Estimates, from a fitted model

For each compound: ML-estimated elastic constant C44 [GPa]; ML-estimated volume per atom [Å³ per atom]; ML-estimated coefficient of linear thermal expansion [×10⁻⁶ K⁻¹]; ML-estimated thermal conductivity [W/(m K)]; ML-estimated formation enthalpy [eV/atom]
CeSb3 32.3, 28, 15, 9.6, -0.75
Cl18 Fe2 K8 Ti1 8.0, 27, 28, 0.99, -1.90
Cr1 Mg1 42.8, 17.4, 17, 17.6, 0.12
Ba1 P2 W2 48.9, 21, 8, 13.8, -0.64
BaBeCl4 9.5, 26, 26, 1.22, -2.39
Te0.92W0.08O2 26.8, 14.6, 16, 1.78, -1.21
K1 Nd1 O2 32.4, 17.7, 14, 4.03, -2.93
Ge4 H4 O8 Si1 15.8, 13.3, 17, 1.89, -1.51
V0.07Ti0.93 45.5, 17.3, 10, 12.5, 0.00
Pt4Sr3 33.6, 23, 14, 25.6, -0.80
Li1 Pt5 89, 14.8, 10, 46.0, -0.21
GeO 42.5, 15.0, 16, 6.4, -1.41
Mn$_{0.6}$Ni$_{0.4}$O$_{2.01}$H$_{0.02}$ 65, 9.8, 9, 9.9, -1.46
Cd6 Co4 Si5 57, 15.8, 13, 18.8, -0.18
GaP$_{0.98}$N$_{0.02}$ 72, 20, 5.0, 39.8, -0.50
EuTi$_{0.84}$Nb$_{0.16}$O$_{3}$ 100, 12.2, 9, 2.79, -3.42
O16 Tb7 Te2 V3 49.4, 14.3, 10, 1.64, -3.23
In$_{0.37}$Sc$_{0.63}$N 117, 11.7, 9, 7.8, -1.34